# ML estimates

With ML-r²SCAN, we obtain for SnSc₂As (Cmcm, No. 63) a density of states at the Fermi energy of 0.372 per eV per atom.
Calculations on Al₈ZrBa₃ (R3m, No. 160) with ML-r²SCAN yield a density of states at the Fermi energy of 0.445 per eV per atom.
Calculations on Ag₅Pd₅Ge₂ (C2/m, No. 12) with ML-r²SCAN yield a density of states at the Fermi energy of 0.332 per eV per atom.
With ML-r²SCAN, we obtain for CaLaSi₂ (Pmc2₁, No. 26) a density of states at the Fermi energy of 0.506 per eV per atom.